Ti2ZnC in P63/mmc, (10-10) surface / ML-DFT-r2SCAN / work function 3.60 eV
Pb3CdI8 in P63mc, Co on Pb's site / an ML model of the study of a defect (r2SCAN+rVV10, against HSE06's band edges, with one trapped carrier's self-interaction removed) (remark: further charges may be stable) / ΔE_f of the defect at midgap under optimal growth conditions for its formation 0.85 eV
ZrNbO4 in C2/m, (001) surface / ML-RPBE / ΔE_N (RPBE) 0.70 eV
tantalum gallium oxide glass (Ga/(Ta+Ga) = 0.18) / ML-DFT-r2SCAN (remark: a learned potential made the glass) / ε(0) 16.4
SrMg3SiN4 in I41/a, C on N's site, in the growth that favours it most / ML-r2SCAN with HSE06 band edges (remark: further charges may be stable) / defect formation energy E^f for a mid-gap Fermi level 1.52 eV
hafnium tin carbide in P63/mmc / ML-DFT-r2SCAN / bulk modulus K 147 GPa
U2PbTe in R-3m, (12-32) surface / ML-DFT-r2SCAN / E_surf 0.76 J/m2
P6322 BaAl2O4(0001) on Pnma ScAlO3(110) / ML-r2SCAN+rVV10 (remark: this method failed a lab check) / work of separation W_sep 2.60 J/m2